crystal & method & density (d) [g/cm3] \\
\hline
a-Mg₀.₄₁Al₀.₃Si₀.₂₉O₁.₄₄ & an ML model of a learned potential & 2.72 \\
a-S₀.₃₉Ga₀.₃₁Si₀.₂₂Te₀.₀₈ & an ML model of a learned potential & 3.30 \\
amorphous silicon magnesium strontium oxynitride (Si₀.₄₉Mg₀.₂₉Sr₀.₂₂O₁.₂₇₇N₀.₁₄₂) & an ML model of a learned potential & 3.15 \\
a-Se₀.₅₄Ga₀.₂₅As₀.₁₄Ge₀.₀₇ & an ML model of a learned potential & 4.50 \\
a-Se₀.₃₆As₀.₂₇Ga₀.₁₉Si₀.₁₂Te₀.₀₆ & an ML model of a learned potential & 4.31 \\
Si$_{0.94}$Mg$_{0.06}$O$_{x}$N$_{y}$ glass (N/(N+O) = 0.29) & an ML model of a learned potential & 2.54 \\
Si$_{0.81}$Sc$_{0.15}$Ta$_{0.04}$O$_{x}$N$_{y}$ glass (N/(N+O) = 0.21) & an ML model of a learned potential & 2.85 \\
a-S₀.₆As₀.₃₂Se₀.₀₈ & an ML model of a learned potential & 2.97 \\
a-Se₀.₈₇Si₀.₁₃ & an ML model of a learned potential & 3.70 \\
a-Se₀.₃₈As₀.₃₃Sb₀.₂₉ & an ML model of a learned potential & 5.04 \\
a-S₀.₆₂Ga₀.₃₈ & an ML model of a learned potential & 3.23 \\
a-Sb₀.₄₉Se₀.₃₇Ga₀.₀₉As₀.₀₅ & an ML model of a learned potential & 5.55 \\